Estimates from a network trained on simulations for known or invented materials (not calculations).

1. cesium uranium lanthanum selenide (Cs3U2LaSe6) (space group C2/m, No. 12): ML-HSE06 predicted band gap 0.80 eV